Machine-learning estimates, not calculations

formula; functional; remark; work of separation [J/m²]
film of Ta3B2(110) on Cr2AlC(0001); ML-estimated r2SCAN+rVV10; -; 5.33
film of VTc(110) on PrH2(111); ML-estimated r2SCAN+rVV10; -; 2.54
interface between Hf(0001) and ZrO2(110) (polar orthorhombic hafnia type); ML-estimated r2SCAN+rVV10; this method failed a lab check: a work of adhesion's change between two substrates; 2.41
film of Pm(0001) on cubic C(111); ML-estimated r2SCAN+rVV10; this method failed a lab check: work of separation; 3.77
film of Au(100) on BaCl2(100); ML-estimated r2SCAN+rVV10; this method failed a lab check: work of separation; 0.51
film of NbP(001) on Si2CN4(100); ML-estimated r2SCAN+rVV10; this method failed a lab check: work of separation; 2.82
film of monoclinic MoO2(100) on LaBO3(011); ML-estimated r2SCAN+rVV10; this method failed a lab check: work of separation; 1.33
film of TiSi2(010) (Fddd) on WC(10-11); ML-estimated r2SCAN+rVV10; -; 3.7
I4/mmm TiAl3(101) on P2/c YTaO4(010); ML-estimated r2SCAN+rVV10; this method failed a lab check: work of separation; 1.43
Li(110) on LiYF4(101) (scheelite structure); ML-estimated r2SCAN+rVV10; this method failed a lab check: a work of adhesion's change between two substrates; 0.73
film of V5Si3(101) on TaB2(0001); ML-estimated r2SCAN+rVV10; -; 4.87
P6322 Ni3N(0001) on P63/mmc ZrNi3(0001); ML-estimated r2SCAN+rVV10; -; 4.81